At the ML-r2SCAN level, a neutral O vacancy in SrCr(PO4)2 in Cm (O-rich) shows a formation energy of 1.60 eV.
At the ML-r²SCAN+U level, a neutral O vacancy in MnWO4 in P2/c (O-rich) shows a formation energy of 5.36 eV.
At the ML-r2SCAN level, a neutral C vacancy in C10H10N4O3 in C2 (C-rich) shows a formation energy of 0.25 eV.
According to ML-r²SCAN+U, a neutral O vacancy defect (VO) in CoO in P63mc, hexagonal (at the O-rich extreme) has a formation energy of 4.59 eV.
At the ML-r2SCAN level, a neutral S vacancy defect (VS) in Ag2MgSiSe3S in Cm, monoclinic (at the S-rich extreme) shows a formation energy of 2.52 eV.
According to ML-r2SCAN, a neutral Cu vacancy in Ba4CuHgGeSb in F-43m (Cu-rich) has a formation energy of -0.19 eV.
According to ML-r²SCAN+rVV10, a neutral Ti vacancy defect (VTi) in Li2Ca3Zr7Ti12S33 in P1, triclinic (at the Ti-rich extreme) has a formation energy of 1.71 eV.
According to ML-r2SCAN, a neutral Ta vacancy defect (VTa) in Ta5W17Ge2 in P4mm, tetragonal (at the Ta-rich extreme) has a formation energy of 3.36 eV.